Machine-learning estimates, not calculations

trigonal Ta2N(11-2-1)/orthorhombic AlO2H(100) interface by surrogate r²SCAN+rVV10 (remark: this method failed a lab check: work of separation) → ideal work of separation (W_sep) 1.19 J m-2